README: all listed values are machine-learned estimates of what the stated method would give and should not be cited as calculations or measurements. Some random noise has been added.

Method: ML-HSE06; property: binding energy (cost of moving the two defects far apart, all species neutral); structure: Y on the Ge sublattice adjacent to an extra W atom between lattice sites in SiGe, ordered as zinc blende (the real alloy is random); value: about 2.1 eV.
[ML-HSE06] The trap binding energy (last interstitial only, all species neutral, positive if trapped) for the complex formed when the Mo interstitial joins a monovacancy with three Be substituted in its first shell in germanium is 2.2 eV.
What does ML-HSE06 give for the pair binding energy of Mn at an interstitial site paired with Bi occupying one Ge site at nearest-neighbour distance in germanium (remark: all defects neutral)? 0.8 eV.
With ML-HSE06, the attachment energy (one extra neutral interstitial joining a neutral cluster, positive if bound) for an interstitial vanadium atom held at a cluster of three C substituted next to a vacancy in Si is about 3.68 eV.
For the Cl_i defect and the As-on-Si substitution side by side in silicon, we find the ML-HSE06 binding energy (separated minus paired, all defects neutral) to be 1.02 eV.
Within the ML-HSE06 approximation, the binding energy (energy released when two neutral defects form a neutral pair) for the H interstitial next to substitutional vanadium on the Si site in silicon takes the value 1.7 eV.
Density functional theory with ML-HSE06 puts the pair dissociation energy (energy needed to split the neutral pair into isolated neutral defects) for a defect pair in SiGe with Zr occupying one Si site next to the Re_Si substitutional defect at 0.5 eV.
